ML-r²SCAN+rVV10 with HSE06 band edges predicts that a trigonal GeO₂(10-10)/Bi₂O₃(010) stack has a conduction offset (film less substrate) of 0.0 eV.

ML-r²SCAN+rVV10 predicts that Fm-3m Ir(110) on I4/mmm Ba2SnO4(001) has an interface dipole of 3.4 eV.

ML-r²SCAN gives Rh₂Sb₂O(AsO₄)₂ (#14) a predicted least direct gap of 1.4 eV.

ML-r²SCAN predicts that Cu₅AlPt₂ (#123) has a resistivity times mean free path along worst axis of 14 ×10⁻¹⁶ Ω m².

ML-r²SCAN+rVV10 predicts that the (001) surface of LaAuCl2 (Pbcm) has a predicted gap at face of 1.6 eV.

ML-r²SCAN+U shifted to the HSE06 gap predicts that Ca₃OF₅ (#162) has an efficiency of an ideal solar cell 0.5 μm thick by direct absorption of 0 %.

ML-r²SCAN+rVV10 predicts that Ag2HgSnTe4 (I-42m) has a sunlight absorbed by an opaque piece of 68 %.

ML-r²SCAN+rVV10 gives NaReO₂F₄ (#113) an electron mass (in the ab plane) of 22 m_e.

ML-r²SCAN gives SrFe₄Zn₈ (#139) a spin polarisation of current of 49 %.

ML-r²SCAN+rVV10 shifted to the HSE06 gap predicts that C₆H₁₀O₃ (#145) has a refractive index at 589 nm of 1.6.

ML-r²SCAN+rVV10 shifted to the HSE06 gap predicts that PtSn₃S₈ (#164) has a birefringence at 589 nm of 0.3.

ML-r²SCAN gives ZrTiGe (#139) a vibrational free energy (600 K) of -129 meV/atom.